In0.9375Al0.0625P/MgS0.5625Te0.4375 on GaAs(001) / ML-HSE06 + SOC (remark: this method failed a lab check) / electron barrier from the first layer into the second 0.61 eV
V3Sn contact on BP(001) / ML-r2SCAN / interface energy 1.15 J/m²
Ir(001) on HfGeO4(001) (scheelite structure) / ML-r²SCAN+rVV10 with HSE06 band edges / electron barrier 2.46 eV
Dy3Al2NiSnPt2 (I4/mmm) / ML-r2SCAN / plasma frequency 3.37 eV
Nd2MgHfO6 (P21/c), (010) surface, from the bulk band edges / ML-r2SCAN (remark: 4f levels left out) / ionization energy 6.70 eV
1L SnS2 on an AuIn2(111) electrode / ML-r²SCAN+rVV10 / unrelaxed work of separation 0.64 J/m²
C2/c Ta2O5(100) on Pnma GeSe(001), fit 2 / ML-r²SCAN+rVV10 (remark: this method failed a lab check) / work of separation 0.37 J/m²
Lu2Nb4Fe5P5 (Amm2, No. 38) / ML-r²SCAN+rVV10 (remark: without LO-TO splitting) / highest zone-center phonon 416 cm⁻¹
amorphous Te45Pb28Zn19La8 oxide / ML-r2SCAN (remark: a learned potential made the glass) / static dielectric constant 18.7
Al2Ir4Zn (C2/m, No. 12) / ML-r2SCAN / bulk modulus 243 GPa
La6V3NiS14 (I4/mmm, No. 139) / ML-r²SCAN+rVV10 / shear modulus 39.5 GPa
amorphous 52.7MgO-39.8SiO2-7.5Al2O3 (mol%) / ML-r2SCAN (remark: a learned potential made the glass) / formation energy -2.96 eV/atom
Ca3Cu2Pt7 (R-3m, No. 166) / ML-r2SCAN / estimated band gap 0.00 eV
amorphous Si0.9B0.1O1.698N0.168 / ML-r²SCAN+rVV10 (remark: a learned potential made the glass) / formation energy -2.73 eV/atom
HgSeF6 (P-31c, No. 163) / ML-r2SCAN / electron effective mass 0.75 electron masses
Ba2GdCdAgB6O15 (P1, No. 1) / ML-r2SCAN / electron effective mass 4.2 electron masses
Ca7Mn4VO12 (P3m1, No. 156) / ML-PBE0 / estimated band gap 3.40 eV
amorphous Si0.83Y0.13La0.04O1.166N0.5 / ML-r2SCAN (remark: a learned potential made the glass) / estimated gap with tail states 3.55 eV
RbCrW2O8 (P-3m1, No. 164), (10-10) face / ML-r²SCAN+rVV10 / ionization energy 7.04 eV
Pt3Os/SiO2 / ML-r2SCAN (remark: a learned potential made the glass; this method failed a lab check) / effective work function 5.01 eV
CaMnBi2F10 (Pm) / ML-r²SCAN+U / hole mass 15.1 m_e
K0.5Ag0.5NbO3/NaSbO3 heterojunction, (001) orientation, at the in-plane lattice constant of SrTiO3 / an ML model of a dielectric-dependent hybrid + SOC (remark: this method failed a lab check) / electron barrier from the first layer into the second -0.48 eV
Zn3Ga2Se6 (C2, No. 5), (11-1) face / ML-r2SCAN / ionization energy 5.99 eV
AuAg7 (Fm-3m, No. 225) / ML-r2SCAN / plasma frequency 8.17 eV